A fitted model's guesses (not calculations).

Formula  Space group  Case  Theory  Energy required to interchange two atoms on nearby lattice sites [eV]
Cu1 Ga1  Pm-3m  (Cu_Ga + Ga_Cu) defect complex, charge: 0  ML-r2SCAN  0.43
Mg3 Se6 Te4 Th2 Y2  I-4  (Y_Mg + Mg_Y) defect complex, charge: 0  ML-r²SCAN+rVV10  0.93
Ge3 Mg6 Y2  P-62m  (Ge_Mg + Mg_Ge) defect complex, charge: 0  ML-r2SCAN  1.90
N3 Ta1 Th1  R3m  (Th_Ta + Ta_Th) defect complex, charge: 0  ML-r²SCAN+rVV10  3.37
Bi1 Ge1 Rh2  Pmc21  (Rh_Ge + Ge_Rh) defect complex, charge: 0  ML-r2SCAN  2.67
Cu1 Ge1 In1 Se4  I-4  (Ge_In + In_Ge) defect complex, charge: 0  ML-r2SCAN  0.74
O6 Sb1 Sr2 V1  Cmc21  interchange of one V atom and one Sb atom, charge: 0  ML-r2SCAN  1.88
Na1 Rb12  Im-3  (Na_Rb + Rb_Na) defect complex, charge: 0  ML-r2SCAN  0.09
O16 Sb1 Ta7  Immm  (Sb_Ta + Ta_Sb) defect complex, charge: 0  ML-r2SCAN  2.44
LuTi2C  Cmmm  Ti and Lu on each other's sites, charge: 0  ML-r2SCAN  1.73
Al1 P14 Sn1  Pnma  (Al_Sn + Sn_Al) defect complex, charge: 0  ML-r2SCAN  1.18
Ca5PdAu2  Pbam  Ca and Au on each other's sites, charge: 0  ML-r2SCAN  1.88
Ge1 Rb4 S4  Pa-3  (Rb_Ge + Ge_Rb) defect complex, charge: 0  ML-r²SCAN+rVV10  3.68
Ag1 Ga4 P3 Se2  P2  (Ga_Ag + Ag_Ga) defect complex, charge: 0  ML-r²SCAN+rVV10  0.55
SiP6RhW2  C2/m  P and W on each other's sites, charge: 0  ML-r²SCAN+rVV10  3.47
Bi1 Ge1 Nb3 O7  Cmcm  (Bi_Nb + Nb_Bi) defect complex, charge: 0  ML-r2SCAN  4.47
bismuth oxyselenide (Bi2O2Se)  Pnnm  (O_Se + Se_O) defect complex, charge: 0  ML-r2SCAN  2.99
Ag2 Hf1 S4 Zn1  P-42m  (Ag_Zn + Zn_Ag) defect complex, charge: 0  ML-r2SCAN  0.26
AgBi4Te2  R3m  Bi and Ag on each other's sites, charge: 0  ML-r²SCAN+rVV10  0.41
Al6 Cr6 Y1  Amm2  (Cr_Al + Al_Cr) defect complex, charge: 0  ML-r2SCAN  0.89
Ba1 Hf1 Te3  Pnma  (Hf_Te + Te_Hf) defect complex, charge: 0  ML-r²SCAN+rVV10  5.40
barium digermanate (BaGe2O5)  C2/c  (Ba_Ge + Ge_Ba) defect complex, charge: 0  ML-r2SCAN  6.73
Ni1 O16 Ti7  P-1  (Ti_Ni + Ni_Ti) defect complex, charge: 0  ML-r2SCAN  -0.07
Ag1 Pd2 Y1  Fm-3m  (Ag_Y + Y_Ag) defect complex, charge: 0  ML-r2SCAN  0.99